Machine-learning estimates, not calculations

## Hf0.5Zr0.5O2 in hafnia's polar orthorhombic form, with Hf and Zr in alternate (001) planes, P-on-Zr substitution and the Cd_Zr substitutional defect side by side
ML-HSE06 results
reaction energy gain for Cd_Zr(0) + P_Zr(+2) → Cd_Zr–P_Zr(+2): 0.72 eV